Predictions of a model fitted to DFT for materials that may not exist (not calculations).

Within ML-r2SCAN with HSE06's shift, Hf0.55P0.29Si0.16O2.145 glass (remark: a learned potential made the glass; this method failed a lab check) is found to have an estimated Tauc gap of 6.06 eV.
Within ML-r2SCAN with HSE06's shift, Ge0.02Si0.43Te0.51S0.04 glass (remark: a learned potential made the glass; this method failed a lab check) is found to have an estimated Tauc gap of 1.22 eV.
An interstitial H atom in InSb (P6_3mc) (defect formation energy minimized over growth conditions) was studied in ML-r2SCAN+rVV10 with HSE06 band edges (remark: further charges may be stable), where its energy of defect formation with the Fermi level at the gap centre equals 1.80 eV.
Within ML-r2SCAN, the (101) surface of FeIr2Pt (C2/m) is found to have a specific surface energy of 2.22 J m⁻².
SiBOxNy glass (Si:B = 87:13, O:N = 29:71) was studied in ML-r2SCAN with HSE06's shift (remark: a learned potential made the glass; this method failed a lab check), where its estimated Tauc gap equals 4.71 eV.
A (0001) slab of BaSrRhGa (R3m) was studied in ML-r2SCAN, where its vacuum work function equals 2.53 eV.
amorphous Pd38W31Ba31 oxide was studied in ML-r2SCAN with HSE06's shift (remark: a learned potential made the glass; this method failed a lab check), where its estimated Tauc gap equals 3.73 eV.
Within ML-r2SCAN+U, BaV12O30 (P1) is found to have a formation energy per atom of -2.40 eV atom⁻¹.
Within ML-r2SCAN+rVV10 with HSE06 band edges, CuPd(110) bonded to CaO(001) is found to have an n-type Schottky barrier height of 3.01 eV.
A dilute Mo solute in Rh (Fm-3m) was studied in ML-r2SCAN, where its enthalpy of solution from the pure element equals -1.04 eV.
Within ML-r2SCAN, CsAg2AlF6 (R3m) is found to have a hole effective mass mp* of 15.4 m₀.
MgS0.875Se0.125/GaP on Ge(110) was studied in ML-HSE06 + spin-orbit coupling (remark: this method failed a lab check), where its conduction band lineup (GaP measured from MgS0.875Se0.125) equals -0.41 eV.